Machine-learning estimates, not calculations

ML-estimated HSE06 hybrid DFT run on LaAlO3 (space group R-3c), Fe migration by the interstitial mechanism, rhombohedral, charge +3 finished: migration barrier = 2.08 eV
estimated r2SCAN meta-GGA run on monoclinic zirconia (space group P2₁/c), Alᵢ migration, charge state -1 finished: migration barrier = 2.13 eV
surrogate r2SCAN meta-GGA run on GeO2 (space group P42/mnm), Mo migration by the interstitial mechanism, rutile, charge +3 finished: migration barrier = 1.6 eV
ML-predicted r2SCAN meta-GGA run on SiC (space group P63mc), Co migration by the interstitial mechanism, 4H, charge +1 finished: migration barrier = 2.22 eV
estimated HSE06 hybrid DFT run on β-silicon nitride (space group P6₃/m), Mgᵢ migration, charge state 0 finished: migration barrier = 0.34 eV
estimated HSE06 hybrid DFT run on zinc-blende gallium arsenide (space group F4̄3m), Niᵢ migration, charge state +2 finished: migration barrier = 0.66 eV
ML-estimated r2SCAN meta-GGA run on anatase titanium dioxide (space group I4₁/amd), Ruᵢ migration, charge state +1 finished: migration barrier = 1.36 eV
ML-HSE06 hybrid DFT run on β-gallium oxide (space group C2/m), Mnᵢ migration, charge state +1 finished: migration barrier = 0.31 eV
estimated r2SCAN meta-GGA run on wurtzite gallium nitride (space group P6₃mc), Niᵢ migration, charge state +1 finished: migration barrier = 0.79 eV
ML-HSE06 hybrid DFT run on θ-alumina (space group C2/m), Siᵢ migration, charge state -2 finished: migration barrier = 0.93 eV
ML-r2SCAN meta-GGA run on fluorite-type calcium fluoride (space group Fm3̄m), Moᵢ migration, charge state +3 finished: migration barrier = 2.58 eV
ML-estimated r2SCAN meta-GGA run on bcc tungsten (space group Im3̄m), W-vacancy-assisted migration of W-site Na finished: migration barrier = 2 eV
ML-estimated r2SCAN meta-GGA run on ZrSiO4 (space group I41/amd), vanadium migration by the interstitial mechanism, zircon-type, charge +3 finished: migration barrier = 0.55 eV
ML-estimated HSE06 hybrid DFT run on α-quartz silica (space group P3₂21), Brᵢ migration, charge state -1 finished: migration barrier = 0.27 eV
ML-r2SCAN meta-GGA run on zinc-blende cadmium telluride (space group F4̄3m), Sbᵢ migration, charge state +1 finished: migration barrier = 0.56 eV
ML-predicted r2SCAN meta-GGA run on TiSi2 (space group Fddd), N migration by the vacancy mechanism, C54, on Ti's site, paired with a vacancy of Ti finished: migration barrier = 3.92 eV
ML-estimated HSE06 hybrid DFT run on diamond-cubic germanium (space group Fd3̄m), Coᵢ migration, charge state 0 finished: migration barrier = 0.14 eV
ML-r2SCAN meta-GGA run on zinc-blende ZnTe (space group F4̄3m), Wᵢ migration, charge state +2 finished: migration barrier = 1.12 eV
ML-r2SCAN meta-GGA run on diamond-cubic carbon (space group Fd3̄m), C-vacancy-assisted migration of C-site Mn, charge state -1 finished: migration barrier = 7.77 eV
ML-HSE06 hybrid DFT run on polar orthorhombic hafnium oxide (space group Pca2₁), interstitial vanadium diffusion, charge state 0 finished: migration barrier = 2.3 eV
estimated r2SCAN meta-GGA run on fluorite-type cobalt disilicide (space group Fm3̄m), Si-vacancy-assisted migration of Si-site Ga finished: migration barrier = 1.95 eV
ML-estimated r2SCAN meta-GGA run on zinc-blende ZnSe (space group F4̄3m), Se-vacancy-assisted migration of Se-site S, charge state +1 finished: migration barrier = 1.89 eV
ML-predicted HSE06 hybrid DFT run on zinc-blende ZnS (space group F4̄3m), Hfᵢ migration, charge state +1 finished: migration barrier = 1.21 eV
estimated HSE06 hybrid DFT run on rutile tin dioxide (space group P4₂/mnm), Crᵢ migration, charge state +4 finished: migration barrier = 1.13 eV
surrogate r2SCAN meta-GGA run on tetragonal tin monoxide (space group P4/nmm), Beᵢ migration, charge state +2 finished: migration barrier = 0.78 eV
ML-estimated HSE06 hybrid DFT run on zinc-blende aluminum arsenide (space group F4̄3m), Heᵢ migration, charge state 0 finished: migration barrier = 0.82 eV
ML-r2SCAN meta-GGA run on hexagonal boron nitride (space group P6₃/mmc), Crᵢ migration, charge state +2 finished: migration barrier = 0.46 eV
surrogate r2SCAN meta-GGA run on GaP (space group F-43m), F migration by the interstitial mechanism, zinc-blende, charge +1 finished: migration barrier = 1.51 eV
surrogate r2SCAN meta-GGA run on bixbyite scandium oxide (space group Ia3̄), Sc-vacancy-assisted migration of Sc-site Fe, charge state -1 finished: migration barrier = 2.66 eV
ML-HSE06 hybrid DFT run on orthorhombic disilicon dinitride oxide (space group Cmc2₁), Moᵢ migration, charge state 0 finished: migration barrier = 0.81 eV
estimated r2SCAN meta-GGA run on MgO (space group Fm-3m), Ar migration by the interstitial mechanism, rock-salt, charge -2 finished: migration barrier = 1.45 eV
ML-estimated HSE06 hybrid DFT run on bulk 2H-molybdenum disulfide (space group P6₃/mmc), Niᵢ migration, charge state +1 finished: migration barrier = 0.63 eV